Surrogate-model predictions

Task: estimate the ML-predicted r²SCAN+rVV10 result for Pm-3m TiRu (110)/P63/mmc cobalt (10-11).
Answer: ideal work of separation 4.6 J m⁻²

Task: estimate the ML-predicted r²SCAN+rVV10 result for Pnma lanthanum yttrium oxide (001)/Fddd indium oxyfluoride (101).
Answer: ideal work of separation 2 J m⁻²

Task: estimate the ML-predicted r²SCAN+rVV10 result for Pmmn Ag3Sn (100)/I4/m CsAgO (100) (remark: this method failed a lab check: work of separation).
Answer: ideal work of separation 0.6 J m⁻²

Q: What does ML-predicted r²SCAN+rVV10 give for Pm-3m neodymium hexaboride (111)/Pnnm Pd2B (101)?
A: The ideal work of separation is 2.2 J m⁻².

Task: estimate the ML-predicted r²SCAN+rVV10 result for P6/mmm titanium diboride (0001)/R-3c nickel carbide (01-12).
Answer: ideal work of separation 5.5 J m⁻²

Q: What does ML-predicted r²SCAN+rVV10 give for Pm-3m ScPd3 (111)/Im-3m tantalum (111)?
A: The ideal work of separation is 4 J m⁻².

Task: estimate the ML-predicted r²SCAN+rVV10 result for Im-3m W(110) on Cmmm Nb5B6(010).
Answer: ideal work of separation 5.1 J m⁻²

Q: What does ML-predicted r²SCAN+rVV10 give for Pnma sodium magnesium fluoride (101)/Fm-3m lithium bromide (100)?
A: The ideal work of separation is 0.7 J m⁻².

Q: What does ML-predicted r²SCAN+rVV10 give for Im-3m Ir3Ge7 (110)/P42/mnm molybdenum dioxide (101)?
A: The ideal work of separation is 1.6 J m⁻².

Q: What does ML-predicted r²SCAN+rVV10 give for Pnma zirconium monogermanide (110)/F-43m gallium phosphide (100) (remark: this method failed a lab check: work of separation)?
A: The ideal work of separation is 2.2 J m⁻².

Q: What does ML-predicted r²SCAN+rVV10 give for Ama2 Sr2GeSe4 (100)/Pnma gadolinium orthogallate (001)?
A: The ideal work of separation is 0.9 J m⁻².

Q: What does ML-predicted r²SCAN+rVV10 give for P4mm BaTiO3(100) on I4/mmm Ba2ZrS4(001)?
A: The ideal work of separation is 0.7 J m⁻².

Task: estimate the ML-predicted r²SCAN+rVV10 result for P4/mmm SrNb4O6 (001)/P63/mmc potassium phosphide (0001) (remark: this method failed a lab check: work of separation).
Answer: ideal work of separation 0.6 J m⁻²

Task: estimate the ML-predicted r²SCAN+rVV10 result for a film of titanium (0001) on matlockite-structured lanthanum oxybromide (001) (remark: this method failed a lab check: a work of adhesion's change between two substrates).
Answer: ideal work of separation 0.8 J m⁻²

Q: What does ML-predicted r²SCAN+rVV10 give for P4mm BaTiO3(110) on Pm-3m TlBr(110)?
A: The ideal work of separation is 0.9 J m⁻².

Q: What does ML-predicted r²SCAN+rVV10 give for I4/mmm Ba2ZrO4 (110)/Fm-3m K2Pt (110)?
A: The ideal work of separation is 0.7 J m⁻².

Task: estimate the ML-predicted r²SCAN+rVV10 result for F-43m zinc selenide (110)/Fm-3m magnesium germanide (110).
Answer: ideal work of separation 0.7 J m⁻²

Task: estimate the ML-predicted r²SCAN+rVV10 result for Pb(001) on PtSi(111) (MnP structure) (remark: this method has passed no lab check, and failed one on pairs that react).
Answer: ideal work of separation 1.4 J m⁻²

Q: What does ML-predicted r²SCAN+rVV10 give for P-3m1 CaMg2As2 (0001)/Pnma gadolinium aluminate (100)?
A: The ideal work of separation is 1.1 J m⁻².

Q: What does ML-predicted r²SCAN+rVV10 give for a film of bismuth (0001) on delafossite-structured PdCoO2 (01−12) (remark: this method has passed no lab check, and failed one on pairs that react)?
A: The ideal work of separation is 0.8 J m⁻².

Q: What does ML-predicted r²SCAN+rVV10 give for Pnma trinickel boride (010)/Pm-3m VTc (110)?
A: The ideal work of separation is 5.3 J m⁻².

Q: What does ML-predicted r²SCAN+rVV10 give for Fm-3m xenon (110)/R-3m potassium lutetium sulfide (10-14)?
A: The ideal work of separation is 0.2 J m⁻².

Q: What does ML-predicted r²SCAN+rVV10 give for I-42m V3S (110)/Fm-3m magnesium silicide (111) (remark: this method failed a lab check: work of separation)?
A: The ideal work of separation is 1.5 J m⁻².

Q: What does ML-predicted r²SCAN+rVV10 give for Im-3m iron (110)/P42/mnm magnesium bismuthate (110) (remark: this method failed a lab check: work of separation)?
A: The ideal work of separation is 4.9 J m⁻².

Task: estimate the ML-predicted r²SCAN+rVV10 result for Fm-3m Ni(111) on Pnma Ni2Ge(100).
Answer: ideal work of separation 3.4 J m⁻²

Task: estimate the ML-predicted r²SCAN+rVV10 result for Fm-3m TiN(100) on I4/mmm KrF2(112) (remark: this method failed a lab check: work of separation).
Answer: ideal work of separation 3.6 J m⁻²

Q: What does ML-predicted r²SCAN+rVV10 give for I4/mmm NbGa3(001) on R-3m RbLaO2(10-14) (remark: this method failed a lab check: work of separation)?
A: The ideal work of separation is 0.9 J m⁻².

Task: estimate the ML-predicted r²SCAN+rVV10 result for Fm-3m LaH2(111) on Fm-3m KH(100) (remark: this method failed a lab check: work of separation).
Answer: ideal work of separation 0.4 J m⁻²

Q: What does ML-predicted r²SCAN+rVV10 give for Pm-3n V3Sb (110)/Pm-3m LaPd3 (100)?
A: The ideal work of separation is 4.6 J m⁻².

Q: What does ML-predicted r²SCAN+rVV10 give for Pm-3m YMg (100)/Pnma gadolinium orthogallate (001) (remark: this method failed a lab check: work of separation)?
A: The ideal work of separation is 2.7 J m⁻².

Q: What does ML-predicted r²SCAN+rVV10 give for Pm-3m AuZn (110)/Fmmm Rb2P3 (001) (remark: this method failed a lab check: work of separation)?
A: The ideal work of separation is 0.5 J m⁻².

Task: estimate the ML-predicted r²SCAN+rVV10 result for P4/mmm MnIr (112)/Pnnm platinum digermanide (010).
Answer: ideal work of separation 3.1 J m⁻²